# Learned estimates of DFT results for real and hypothetical materials (not simulated directly)

| crystal | symmetry | functional | Abbe number Vd |
|---|---|---|---|
| Cs2CaSb2O7 | Cm | ML-r2SCAN shifted to the HSE06 gap+SOC | 29.7 |
| rhombohedral Rb6CaBr8 | R-3, #148 | ML-r2SCAN shifted to the HSE06 gap+SOC | 35.7 |
| trigonal BaCuLaO6 | P312, #149 | ML-r2SCAN shifted to the HSE06 gap | 5.80 |
| orthorhombic SbBeInCl4 | Imma, #74 | ML-r2SCAN+rVV10 shifted to the HSE06 gap | 7.0 |